crystal	space group	case	method	remark	result
β-Al₀.₇₅In₀.₂₅GaO₃/β-(Al₀.₃₇₅Ga₀.₆₂₅)₂O₃ heterojunction (substrate: β-Al₀.₇₅Ga₁.₂₅O₃(010))	-	-	an ML model of a dielectric-dependent hybrid+SOC	this method failed a lab check	conduction-band offset (second layer minus the first layer) 0.3 eV
BaCaS₂	P2₁/c	-	ML-DFT-r2SCAN	-	optical dielectric constant 4.4
BaHf₃(YO₃)₄	C2	-	ML-r2SCAN+U	-	mh* 2.1 m₀
MgBe3HfB3P3O18	P-6c2	-	ML-r2SCAN, quasi-harmonic to first order	-	direction-averaged linear expansion coefficient αL(300 K) computed with the r2SCAN functional 1 ×10⁻⁶ K⁻¹
Sr₂Mg₆SiB	R3̄m	-	ML-DFT-r2SCAN	-	shear modulus 27 GPa
amorphous Ba₅₃Ge₃₀Bi₁₇	-	-	ML-DFT-r2SCAN	a learned potential made the glass	total dielectric constant (electronic + ionic) 20
TiCo₅Ga₇	Imm2	-	ML-DFT-r2SCAN	-	estimated bandgap energy 0.0 eV
PtSiSb	Pbca	O on Sb's site, in the growth that favours it most	ML-r2SCAN with HSE06 band edges	further charges may be stable	defect formation energy at mid-gap 4.2 eV